Estimates, from a fitted model

# ML-estimated direct gap [electron volts]; ML-estimated band gap E_g [eV]
BiS0.05Se0.95I 1.4 1.33
Hg4SnAg2Zn3S10 1.9 1.71
Ni0.5Mg0.5O (R-3m) 4.4 4.07
PdRb2N2 (P-3m1) 1.9 1.28
Al3Ge7Mg10 0.9 0.59
CoNdSrS3 1.5 1.30
Y2ReH6 1.7 1.50
Cs2AgBiBr3.25I2.75 2.3 2.09
CdSc2Ca3O7 5.1 4.64
NdMg2S4 3.0 2.83
O0.3I0.7 1.3 1.34
Tb4AlBiS9 2.4 1.99
AgNdSrS3 2.8 2.55
Ag2Ge2BiCl13 3.6 2.96
Os2Sr2O7 0.39 0.22
AgEu2LaGeS6 2.1 2.05
PbSe3 0.9 0.91
Te0.92Se0.08 0.51 0.43
BiSe0.98S0.02I 1.4 1.32
Al1.02Ga0.98O3 6.6 6.21
Rh3ZnCs4S7 1.8 1.41
TmSrRbS3 4.1 3.88
NiTlS3 1.5 1.04
Sc2Nd6GeSe14 1.6 1.29